Machine-learning estimates, not calculations

1. Ti₂GaC(0001) grown on HfRu(111): ML-estimated r²SCAN+rVV10 work of separation (WoS) 4.66 J/m^2
2. TaN(101̄1) [P6̄2m] grown on Ca₂SiO₄(010): ML-estimated r²SCAN+rVV10 (remark: this method failed a lab check: work of separation) work of separation (WoS) 1.78 J/m^2
3. NbIr₃(100) grown on ScGe₂(010): ML-estimated r²SCAN+rVV10 work of separation (WoS) 5.72 J/m^2
4. Ir(111) grown on ZnV₂O₆(101̄): ML-estimated r²SCAN+rVV10 (remark: this method failed a lab check: work of separation) work of separation (WoS) 1.22 J/m^2
5. Nb₂Se(001) grown on NdSe(100): ML-estimated r²SCAN+rVV10 work of separation (WoS) 1.14 J/m^2
6. V₃B₂(100) grown on NdRhO₃(011): ML-estimated r²SCAN+rVV10 (remark: this method failed a lab check: work of separation) work of separation (WoS) 4.91 J/m^2
7. P63/mmc Pt2Si3(10-10) on Pmn21 Cu2CdGeS4(010): ML-estimated r²SCAN+rVV10 (remark: this method failed a lab check: work of separation) work of separation (WoS) 0.81 J/m^2
8. R-3m PdCoO2(0001) on C2/c Al2Ge2O7(110): ML-estimated r²SCAN+rVV10 (remark: this method failed a lab check: work of separation) work of separation (WoS) 1.75 J/m^2
9. ε-GaSe(0001) grown on La₂GeI₂(0001): ML-estimated r²SCAN+rVV10 work of separation (WoS) 0.17 J/m^2
10. CuPd(110) in contact with tetragonal zirconia-structured HfO₂(001): ML-estimated r²SCAN+rVV10 (remark: this method failed a lab check: a work of adhesion's change between two substrates) interfacial cleavage energy 1.21 J/m^2
11. P6/mmm LaCu2(10-10) on P63/mmc Mg(10-10): ML-estimated r²SCAN+rVV10 work of separation (WoS) 2.15 J/m^2
12. ScGe(001) grown on Al(110): ML-estimated r²SCAN+rVV10 work of separation (WoS) 1.61 J/m^2